Estimates for ideal, clean interfaces

According to surrogate r²SCAN+rVV10, cubic TiRu(100) on top of cubic Sc3InN(100) has an ideal work of separation of 5.11 J/m².

According to surrogate r²SCAN+rVV10, orthorhombic BiInO3(110) on top of rock-salt MgO(100) has an ideal work of separation of 0.57 J/m².

According to surrogate r²SCAN+rVV10, tetragonal Zr9S2(001) on top of rock-salt NdSb(100) has an ideal work of separation of 1.97 J/m².

At the surrogate r²SCAN+rVV10 level, half-Heusler ThNiSn(110) on top of anti-Ruddlesden-Popper Ca4P2O(001) shows an ideal work of separation of 1.37 J/m².

At the surrogate r²SCAN+rVV10 level, TaN(10-10) (P-6m2) on top of cubic MgPd(110) shows an ideal work of separation of 1.79 J/m².

According to surrogate r²SCAN+rVV10, Pm-3m SmRh(110) on R-3m CdCN2(11-20) (remark: this method failed a lab check: work of separation) has an ideal work of separation of 1.84 J/m².

According to surrogate r²SCAN+rVV10, Im-3m W(110) on Pm-3n V3Si(110) has an ideal work of separation of 5.52 J/m².

At the surrogate r²SCAN+rVV10 level, C15 PrMg2(111) on top of fcc Ag(100) shows an ideal work of separation of 1.95 J/m².

According to surrogate r²SCAN+rVV10, hexagonal Ta2AlC(0001) on top of bcc Ra(100) has an ideal work of separation of 1.5 J/m².

According to surrogate r²SCAN+rVV10, tetragonal V5Si3(100) on top of cubic SrZrO3(100) (remark: this method failed a lab check: work of separation) has an ideal work of separation of 2.38 J/m².

According to surrogate r²SCAN+rVV10, P6/mmm ZrB2(11-20) on Fm-3m Ca(100) has an ideal work of separation of 2.35 J/m².

According to surrogate r²SCAN+rVV10, hexagonal Ru(0001) on top of β-Ta2N(11-2-1) has an ideal work of separation of 5.02 J/m².

According to surrogate r²SCAN+rVV10, orthorhombic ScGe2(010) on top of cubic TmAu(110) has an ideal work of separation of 2.45 J/m².

According to surrogate r²SCAN+rVV10, hexagonal Ti(0001) on top of trigonal GaPO4(0001) (remark: this method failed a lab check: work of separation) has an ideal work of separation of 3.3 J/m².

At the surrogate r²SCAN+rVV10 level, AlB2-type ThNi2(0001) on top of cubic PbS(100) (remark: this method failed a lab check: work of separation) shows an ideal work of separation of 2.1 J/m².

According to surrogate r²SCAN+rVV10, tetragonal TiGa3(101) on top of orthorhombic Al2TiO5(010) (remark: this method failed a lab check: work of separation) has an ideal work of separation of 1.23 J/m².

At the surrogate r²SCAN+rVV10 level, cubic YPt3(110) on top of cubic LaB6(111) shows an ideal work of separation of 3.05 J/m².

According to surrogate r²SCAN+rVV10, Pb(111) deposited on β-YF3-type YF3(010) (remark: this method failed a lab check: a work of adhesion's change between two substrates) has an ideal work of separation of 0.26 J/m².

According to surrogate r²SCAN+rVV10, D03 LaMg3(100) on top of cubic ScPt3(100) has an ideal work of separation of 3.65 J/m².

According to surrogate r²SCAN+rVV10, rock-salt ThP(100) on top of trigonal La2O2S(0001) (remark: this method failed a lab check: work of separation) has an ideal work of separation of 1.11 J/m².

According to surrogate r²SCAN+rVV10, fcc Au(110) on top of hexagonal BN(0001) (remark: this method failed a lab check: work of separation) has an ideal work of separation of 0.51 J/m².

At the surrogate r²SCAN+rVV10 level, 1T-PdTe2(0001) on top of cubic FeNi3(110) shows an ideal work of separation of 2.61 J/m².

At the surrogate r²SCAN+rVV10 level, cubic FeNi3(100) on top of cubic CuI(110) (remark: this method failed a lab check: work of separation) shows an ideal work of separation of 1.54 J/m².

At the surrogate r²SCAN+rVV10 level, orthorhombic LaYO3(110) on top of chalcopyrite MgGeP2(100) shows an ideal work of separation of 1.58 J/m².